(210)-oriented cubic NiO surface, from the bulk band edges
functional: ML-hybrid DFT (HSE06)
ionization potential: 5.9 eV